Crystal	Symmetry	Case	Method	Valence band maximum below the vacuum level [eV]
(001)-oriented tetragonal LiSrP surface	#129	-	ML-r2SCAN+rVV10	2.32
RbGd2LiTe4	Cmcm	(130) surface	ML-DFT (r2SCAN)	4.85